BiCrGeO5 (space group Pbam); ML-DFT-HSE06; optical permittivity ε_opt 4.97
magnesium metavanadate (space group P2_1); ML-r2SCANh; optical permittivity ε_opt 4.82
MgMn3RuO8 (space group Cm); ML-r2SCAN+U and HSE06; optical permittivity ε_opt 5.55
BaCa(O2)2 (space group P4/mmm); ML-DFT-HSE06; optical permittivity ε_opt 3.12
Ba6OSe5 (space group C2/m); ML-DFT-HSE06; optical permittivity ε_opt 4.58
SiSb12Pd3N2O25 (space group P-1); ML-r2SCANh; optical permittivity ε_opt 4.68
potassium disilicate (space group Cc); ML-DFT-HSE06; optical permittivity ε_opt 2.23
Si4H6FN3Mg (space group I-42d); ML-DFT-HSE06; optical permittivity ε_opt 2.95
C6H10S2 (space group Pmm2); ML-DFT-r2SCAN; high-frequency dielectric constant ε∞ (r2SCAN) 2.85
Ac2H5ZnN3O5S (space group P-1); ML-DFT-HSE06; optical permittivity ε_opt 3.09
tribarium diantimonide (space group Pnma); ML-DFT-HSE06; optical permittivity ε_opt 8.7
SrSn(GaS3)2 (space group R-3); ML-r2SCANh; optical permittivity ε_opt 5.21
Sr3Ca3HfAg8F30 (space group C2/c); ML-r2SCAN and HSE06; optical permittivity ε_opt 3.25
CaAl2(NH2)8 (space group Pc); ML-DFT-HSE06; optical permittivity ε_opt 2.51
ZnCdSi2P4 (space group C2/c); ML-HSEsol; optical permittivity ε_opt 9.3
AgPtF4 (space group I4/mcm); ML-DFT-r2SCAN; high-frequency dielectric constant ε∞ (r2SCAN) 5.42